Rough figures, taken from calculations and perturbed at random.

Q: What is the approximate HSE06 binding energy (positive if they attract) (between neutral defects) for the N_Si–Au_Si pair in c-Si? A: about 1.7 eV.
Approximate HSE06 puts the binding energy (positive if they attract) (between neutral defects) for the F_i–As_N pair in hexagonal GaN (remark: As_N–F_i can rearrange into a lower defect; F_i can rearrange into a lower defect) at 0.7 eV.
This section concerns diffusion of O-site N via O vacancies in rhombohedral LaAlO3 (charge state +1), whose top of the highest hop in which the guest moves in approximate HSE06 is about 0.74 eV.
Our approximate r²SCAN (Ansatz, on VASP's structure) estimate of the shift of the electron barrier for C replacing Ge on the amorphous side of the Ti0.50(Si,Ge)0.50/Si0.5Ge0.5 contact (site 24 of wide sample 6, 7-fold Ti coordination) is 0.0 eV.
For the V_Ga–Sn_Ga pair in InGaZnO4 (P2/m, long-range-ordered alloy) (remark: the host may rearrange around Sn_Ga–v_Ga(+1)), we find the approximate PBE0 transition level above valence band (+1/-2) to be about 2.54 eV.
At the approximate r²SCAN+rVV10 with HSE06 band edges level, the valence offset (film less substrate) for the R-3m Ba3P2O8(0001)/P-4m2 AlGaAs2(100) [zincblende (110)] heterojunction is -0.04 eV.
[approximate HSE06] The binding energy (positive if they attract) (between neutral defects) for F on O's site next to Si on Ge's site in α-quartz GeO2 (P3121) is 0.3 eV.
The approximate r²SCAN+rVV10 work of separation for I4/mcm Ta2Si(112) on Fd-3m Ti2C(111) is 4.87 J/m².
The table lists the approximate HSE06 transition level below conduction band (+1/0) for O on C's site in C (Fd-3m) as about 2.67 eV.
For the V_P–V_In pair in zinc-blende InP (F-43m) (remark: v_In can rearrange into a lower defect), the approximate HSE06 binding energy (positive if they attract) (Fermi level at the conduction band's bottom) is about 1.38 eV.
Applied to the O_N–Ga_Al pair in wurtzite AlN, approximate PBE0 gives the binding energy (positive if they attract) (Ga_Al(0) + O_N(-1) → Ga_Al–O_N(-1)) as 1.1 eV.
Entry for HfO2 covered by largely disordered SrW, interfacial oxygen 4.5 nm⁻² (remark: a learned potential made the glass): approximate r²SCAN unrelaxed work of separation = 3.2 J/m².
For the segregation energy at the deepest site of Mg in Ru at 550 K, approximate r²SCAN yields -0.5 eV.
Q: What is the approximate HSE06 binding energy (positive if they attract) (Ga_Ti(-1) + v_O(+2) → Ga_Ti–v_O(+1)) for the V_O–Ga_Ti pair in rutile TiO2 (P4_2/mnm) (remark: sensitive to the host's soft mode)? A: about 0.45 eV.
Q: What is the approximate HSE06 segregation energy (from the interior of InP) for Cd in place of Ga or In at the interface of In0.5Ga0.5As on InP(001) (1.43×10¹⁴ per cm²)? A: -0.28 eV.
Note on the V_Zr–F_O pair in zircon-type ZrSiO4: transition level above valence band (-1/-3) with approximate PBE0 is 2.3 eV.
For a-Ti0.50Ge0.50/Ge interface model 1 with P_Ge in plane 2 (site 2, 4 Ge in the first shell), approximate r²SCAN (VASP, relaxed) gives the segregation energy from the bulk as -0.58 eV.
In the case of the 2D heterostructure MoSTe/PtSeTe (remark: this method failed a lab check: barrier for holes), the hole barrier from the lower sheet into the upper from approximate r²SCAN+rVV10 with HSE06 band edges is 0.2 eV.
